Values estimated by a neural network for materials that may not exist (not calculations):

When ZnSnSbAs (space group R3m, rhombohedral) is calculated with ML-r²SCAN+rVV10, the modulus of rigidity is 26.7 GPa. When non-crystalline K54N46 (mass density 3.190 g cm⁻³) is calculated with ML-DFT-r2SCAN (remark: a learned potential made the glass), the ε_s is 12.9. We ran ML-r²SCAN+rVV10 on non-crystalline Se62Ge22S16 (remark: a learned potential made the glass) and found that its volumetric mass density is 3.82 g/cc. We ran ML-DFT-r2SCAN on a-SiO2/(Ho,Mg)O_x/a-HfO2 (Ho:Mg = 75:25 in the interlayer) (remark: a learned potential made the glass; this method failed a lab check; the HfO2 is largely crystalline) and found that its shift in threshold voltage is -0.348 V. We ran ML-RPBE on the (001) surface of La2PtTe (lanthanum platinum telluride) (space group C2/m, monoclinic) and found that its *CO adsorption energy ΔE from RPBE is -0.99 eV. When KLiCuAsS4 (space group I-4) is calculated with ML-DFT-r2SCAN, the high-frequency dielectric constant ε_∞ (r2SCAN) is 5.52. When amorphous Hf82Pb18 oxide is calculated with ML-r²SCAN+rVV10 (remark: a learned potential made the glass), the Young modulus is 113 GPa. We ran ML-DFT-HSE06 on YPbI (yttrium lead iodide) (space group P-3m1, trigonal) and found that its predicted band gap is 0.00 eV. When YSnNbO6 (yttrium tin niobium oxide) (space group P21/c, monoclinic) is calculated with ML-DFT-r2SCAN, the heat of formation is -2.89 eV/atom. We ran ML-r²SCAN+rVV10 with HSE06 band edges on Ge2As2Te5(0001) grown on Sr3GaN3(0001) and found that its band offset VBM(Ge2As2Te5) − VBM(Sr3GaN3) is 0.28 eV. We ran ML-DFT-HSE06 on the (010) surface of Pr2CoPtO6 (space group P21/c) (from the bulk band edges) (remark: 4f levels left out) and found that its ionization energy is 6.17 eV. When Pt5Ga3 on ZnO(000-1) is calculated with ML-r²SCAN with HSE06 band edges (remark: this method failed a lab check), the Φ_Bn is 0.09 eV. When a tantalum nitride (10-10) (P-62m) contact to Ca3VN3(100) is calculated with ML-r²SCAN+rVV10 with HSE06 band edges (remark: this method failed a lab check), the Φ_Bn is 0.83 eV. When the osmium(0001)/1L tin monoxide junction is calculated with ML-r²SCAN+rVV10, the unrelaxed work of adhesion is 1.99 J m-2. We ran ML-r²SCAN+rVV10 on LaCd(110)/zinc aluminate (100), coincidence cell 2 (remark: this method failed a lab check) and found that its interfacial work of separation is 2.98 J m-2. When non-crystalline SiO2-B2O3-Al2O3 (molar ratio 87.6:8.4:3.9) is calculated with ML-r²SCAN+rVV10 (remark: a learned potential made the glass), the formation energy is -2.92 eV/atom.